# Neural-network predictions for possibly hypothetical materials

When MnTi$_{4}$O$_{10}$ (space group #88) is calculated with ML-r2SCAN meta-GGA (remark: without LO-TO splitting), the highest zone-center phonon is 820 cm⁻¹. We ran ML-r2SCAN meta-GGA on Pt in dilute solid solution in tin (Sn) (space group #229) and found that its heat of solution from its element is -0.61 eV. We ran an ML model of a dielectric-dependent hybrid with spin–orbit coupling on LaScO$_{3}$/BiLuO$_{3}$, pseudomorphic on LaInO$_{3}$(001) (remark: this method failed a lab check) and found that its electron barrier from the first layer into the second is -1.59 eV. When a film of Pt(100) on BaSb$_{2}$O$_{6}$(10$\bar{1}$1) is calculated with ML-r2SCAN+rVV10 with HSE06 band edges (remark: this method failed a lab check), the electron barrier is 1.55 eV.